# Values estimated by a neural network for known or invented materials

Task: estimate the ML-r²SCAN result for 4BS (tetrabasic lead sulfate).
Answer: ε(0) 19.5

Task: estimate the ML-PBEsol+U result for Mg4NiO5 in R-3m.
Answer: ε(0) 10.7

Q: What does ML-r²SCAN give for KCuF4 in I4/mcm?
A: The ε(0) is 4.40.

Task: estimate the ML-r²SCAN+U and HSE06 result for SrCrSn(PS4)3 in P-1.
Answer: ε(0) 10.0

Q: What does ML-r²SCAN+U and HSE06 give for O₆RuTiZr in P4₂nm, #102?
A: The ε(0) is 62.5.

Q: What does ML-r²SCAN give for CuNaP₂S₄ in R-3c, #167?
A: The ε(0) is 8.4.

Task: estimate the ML-PBEsol+U result for MnO₃Sn in R-3, #148.
Answer: ε(0) 13.2

Q: What does ML-r²SCAN give for Cd₂H₂O₆Se in C2/c, #15?
A: The ε(0) is 7.4.

Q: What does ML-r²SCAN+rVV10 give for Br₄TlY in C2/m, #12?
A: The ε(0) is 9.2.

Task: estimate the ML-r²SCAN result for Tl2Np2O7 in C2/m.
Answer: ε(0) 19.7

Task: estimate the ML-r²SCAN+U and HSE06 result for F₈HgK₂Pb in P2/m, #10.
Answer: ε(0) 6.8

Task: estimate the ML-r²SCAN result for O₃Rb₂Sn₂ in I2₁3, #199.
Answer: ε(0) 8.6